Machine-learning estimates for known or invented materials (not calculations)

CoZnP$_{2}$O$_{7}$ (P2$_{1}$/c, monoclinic), T = 300 K by ML-r2SCAN+U -> isotopically pure lattice thermal conductivity 3.09 W/(m K)
BaYGaO4 (P212121), at 300 K by ML-DFT (r2SCAN) -> isotopically pure lattice thermal conductivity 2.62 W/(m K)
CsLiMnC2O6 (P-1), at 300 K by ML-DFT (r2SCAN) -> isotopically pure lattice thermal conductivity 1.29 W/(m K)
Fe-langasite Fe$_{3}$Sr$_{3}$SbSi$_{2}$O$_{14}$, T = 300 K by ML-r2SCAN+U -> isotopically pure lattice thermal conductivity 1.21 W/(m K)
TlYO2(O2) (P21/m), temperature: 300 by ML-DFT (r2SCAN) -> mean lattice thermal conductivity with one isotope of each element at 300 K by the Boltzmann equation in r2SCAN 6.0 W/(m K)
In$_{2}$PbTe$_{4}$ (Cccm, orthorhombic) by ML-DFT (r2SCAN) -> mean lattice thermal conductivity with one isotope of each element at 300 K by the Boltzmann equation in r2SCAN 0.52 W/(m K)
BaMnC$_{2}$O$_{6}$ (P3$_{2}$21, trigonal), T = 300 K by ML-r2SCAN+U -> isotopically pure lattice thermal conductivity 1.51 W/(m K)
Pb$_{2}$CaCs$_{3}$Si$_{2}$ (P-42c, tetragonal) by ML-DFT (r2SCAN) -> mean lattice thermal conductivity with one isotope of each element at 300 K by the Boltzmann equation in r2SCAN 0.290 W/(m K)
BeCdSi2As4 (I-4) by ML-r2SCAN+rVV10 -> mean lattice thermal conductivity with one isotope of each element at 300 K by the Boltzmann equation in r2SCAN 17.5 W/(m K)
NiCuF4 (Cmmm), at 300 K by ML-r2SCAN+U -> isotopically pure lattice thermal conductivity 9.2 W/(m K)
Ra2NdTaO6 (Fm-3m), temperature: 300 by ML-DFT (r2SCAN) -> mean lattice thermal conductivity with one isotope of each element at 300 K by the Boltzmann equation in r2SCAN 2.83 W/(m K)
α′-AlH$_{3}$, T = 300 K by ML-DFT (r2SCAN) -> isotopically pure lattice thermal conductivity 37 W/(m K)
KBiO2 (C2/c) by ML-r2SCAN+rVV10 -> mean lattice thermal conductivity with one isotope of each element at 300 K by the Boltzmann equation in r2SCAN 2.65 W/(m K)
Sn$_{4}$CdBe$_{2}$Mg$_{2}$As$_{10}$ (P2$_{1}$/c, monoclinic) by ML-r2SCAN+rVV10 -> mean lattice thermal conductivity with one isotope of each element at 300 K by the Boltzmann equation in r2SCAN 3.8 W/(m K)
In2SiS5 (C2/m), at 300 K by ML-r2SCAN+rVV10 -> isotopically pure lattice thermal conductivity 1.98 W/(m K)
KNdS2 (R-3m), at 300 K by ML-r2SCAN+rVV10 -> isotopically pure lattice thermal conductivity 4.6 W/(m K)
Au$_{2}$PdGeSe$_{4}$ (I222, orthorhombic) by ML-r2SCAN+rVV10 -> mean lattice thermal conductivity with one isotope of each element at 300 K by the Boltzmann equation in r2SCAN 2.11 W/(m K)
MnMgCa$_{2}$Se$_{4}$ (P2/m, monoclinic), T = 300 K by ML-r2SCAN+rVV10 -> isotopically pure lattice thermal conductivity 3.6 W/(m K)
YPS$_{4}$ (I4$_{1}$/acd, tetragonal), T = 300 K by ML-DFT (r2SCAN) -> isotopically pure lattice thermal conductivity 1.51 W/(m K)
MnPbSe$_{2}$ (Pm, monoclinic) by ML-r2SCAN+rVV10 -> mean lattice thermal conductivity with one isotope of each element at 300 K by the Boltzmann equation in r2SCAN 1.02 W/(m K)
In$_{4}$Te$_{3}$Se$_{3}$ (C2, monoclinic), T = 300 K by ML-DFT (r2SCAN) -> isotopically pure lattice thermal conductivity 1.66 W/(m K)
ZnMgSr$_{2}$Ba$_{2}$Sb$_{4}$ (Cmc2$_{1}$, orthorhombic), T = 300 K by ML-r2SCAN+rVV10 -> isotopically pure lattice thermal conductivity 1.36 W/(m K)
Al$_{3}$K$_{2}$RbF$_{12}$ (R-3m, rhombohedral), T = 300 K by ML-DFT (r2SCAN) -> isotopically pure lattice thermal conductivity 1.59 W/(m K)
Lu$_{2}$MgSiN$_{4}$ (I-42m, tetragonal), T = 300 K by ML-DFT (r2SCAN) -> isotopically pure lattice thermal conductivity 17.3 W/(m K)